Read every value below as a machine-learned estimate of what the stated method would give, not as a calculation or measurement. Some random noise has been added.

The pair binding energy that ML-HSE06 assigns to the nearest-neighbour pair of one Hf atom in place of a host In atom and Sb occupying one Ga site in In0.5Ga0.5As, with In and Ga in alternate (001) planes (the real alloy is mostly random) (remark: all defects neutral) is 0.5 eV.
Note on the nearest-neighbour pair of an interstitial Zr atom and In on the Sn sublattice in litharge-type SnO: neutral-pair binding energy (positive when the pair is more stable than its separate neutral parts) with ML-HSE06 is 1.22 eV.
According to ML-HSE06, the pair dissociation energy (energy needed to split the neutral pair into isolated neutral defects) for Al on the Sn sublattice as a nearest neighbour of Ti at an interstitial site in SnO (P4/nmm) equals 0.8 eV.
For the 1NN complex of Zn occupying one Ti site with one As atom in place of a host O atom in anatase TiO2 (remark: all defects neutral), the ML-HSE06 pair binding energy is 1.9 eV.
For the binding energy of a defect pair in C with Hf at an interstitial site next to the P_C substitutional defect (remark: all defects neutral), ML-HSE06 yields 2.5 eV.
